Learned estimates of DFT results for possibly hypothetical materials

## Al2O3–CuN interface
ML-r²SCAN results
remark: a learned potential made the glass
unrelaxed work of separation: 1.13 J/m²

## Cr3Ru on amorphous ZrO2
ML-r²SCAN results
remark: a learned potential made the glass
unrelaxed work of separation: 3.03 J/m²

## crystalline Hf3AlC4 on amorphous ZrO2
ML-r²SCAN results
remark: a learned potential made the glass
unrelaxed work of separation: 3.82 J/m²

## Al2O3–crystalline Zr3AlN4 interface, interfacial oxygen 7 nm⁻²
ML-r²SCAN results
remark: a learned potential made the glass
unrelaxed work of separation: 4.31 J/m²

## SiO2–Pt3Be interface
ML-r²SCAN results
remark: a learned potential made the glass
unrelaxed work of separation: 0.64 J/m²

## HfO2–largely disordered Tl interface
ML-r²SCAN results
remark: a learned potential made the glass
unrelaxed work of separation: 0.32 J/m²

## Al2O3–LaHf interface
ML-r²SCAN results
remark: a learned potential made the glass
unrelaxed work of separation: 2.91 J/m²

## Al2O3–SbW interface
ML-r²SCAN results
remark: a learned potential made the glass
unrelaxed work of separation: 0.19 J/m²

## SiO2–InPt interface
ML-r²SCAN results
remark: a learned potential made the glass
unrelaxed work of separation: 0.17 J/m²

## Hf3Bi on amorphous Al2O3
ML-r²SCAN results
remark: a learned potential made the glass
unrelaxed work of separation: 1.40 J/m²

## HfO2–crystalline IrTa interface
ML-r²SCAN results
remark: a learned potential made the glass
unrelaxed work of separation: 3.81 J/m²

## Al2O3–Ga3Y interface
ML-r²SCAN results
remark: a learned potential made the glass
unrelaxed work of separation: 1.47 J/m²

## Al2O3–crystalline Co3MoN4 interface
ML-r²SCAN results
remark: a learned potential made the glass
unrelaxed work of separation: 1.36 J/m²

## ZrO2–crystalline Ti3MoC4 interface
ML-r²SCAN results
remark: a learned potential made the glass
unrelaxed work of separation: 1.53 J/m²

## Al2O3–largely disordered La3Ru interface
ML-r²SCAN results
remark: a learned potential made the glass
unrelaxed work of separation: 3.56 J/m²

## Re3Tl on amorphous Al2O3
ML-r²SCAN results
remark: a learned potential made the glass
unrelaxed work of separation: 0.42 J/m²